{"formula": "MgCO2", "sg": "P1", "xc": "ML-r2SCAN+U", "zero-point energy (ZPE) [meV atom⁻¹]": 103}
{"formula": "BaCaF4", "sg": "P4/mmm", "xc": "ML-r2SCAN meta-GGA", "zero-point energy (ZPE) [meV atom⁻¹]": 39.0}
{"formula": "Y₂Mn₂C₃", "sg": "C2/m, no. 12", "xc": "ML-r2SCAN meta-GGA", "zero-point energy (ZPE) [meV atom⁻¹]": 63.0}
{"formula": "Ca₆Se₅", "sg": "C2/m, no. 12", "xc": "ML-r2SCAN+rVV10", "zero-point energy (ZPE) [meV atom⁻¹]": 28.1}
{"formula": "LaZn₂", "sg": "Imma, no. 74", "xc": "ML-r2SCAN meta-GGA", "zero-point energy (ZPE) [meV atom⁻¹]": 20.2}
{"formula": "Hf₅Se₂S₃O₅", "sg": "C2/m, no. 12", "xc": "ML-r2SCAN+rVV10", "zero-point energy (ZPE) [meV atom⁻¹]": 50.7}
{"formula": "CaRh₂Si₂", "sg": "I4/mmm, no. 139", "xc": "ML-r2SCAN meta-GGA", "zero-point energy (ZPE) [meV atom⁻¹]": 44.4}
{"formula": "ZnGaAlS4", "sg": "I-4", "xc": "ML-r2SCAN meta-GGA", "zero-point energy (ZPE) [meV atom⁻¹]": 46.1}
{"formula": "Sr3Si3Bi6RuRh9", "sg": "Pmm2", "xc": "ML-r2SCAN meta-GGA", "zero-point energy (ZPE) [meV atom⁻¹]": 27.3}
{"formula": "Pt3Ca4", "sg": "C2/m", "xc": "ML-r2SCAN meta-GGA", "zero-point energy (ZPE) [meV atom⁻¹]": 23.5}
{"formula": "AlGa₃SbAs₃", "sg": "P1, no. 1", "xc": "ML-r2SCAN+rVV10", "zero-point energy (ZPE) [meV atom⁻¹]": 34.5}
{"formula": "Nb₂Co₂₁N₆", "sg": "Fm-3m, no. 225", "xc": "ML-r2SCAN meta-GGA", "zero-point energy (ZPE) [meV atom⁻¹]": 52.5}
{"formula": "Gd₂Nb₂O₇", "sg": "Cm, no. 8", "xc": "ML-r2SCAN meta-GGA", "zero-point energy (ZPE) [meV atom⁻¹]": 61.1}
{"formula": "YSc₃Se₂IBr₇", "sg": "Pmmn, no. 59", "xc": "ML-r2SCAN+rVV10", "zero-point energy (ZPE) [meV atom⁻¹]": 25.3}
{"formula": "SiNdSe", "sg": "P2₁/c, no. 14", "xc": "ML-r2SCAN meta-GGA", "zero-point energy (ZPE) [meV atom⁻¹]": 32.1}
{"formula": "Na₈ZrSb₄", "sg": "Fd-3m, no. 227", "xc": "ML-r2SCAN+rVV10", "zero-point energy (ZPE) [meV atom⁻¹]": 23.3}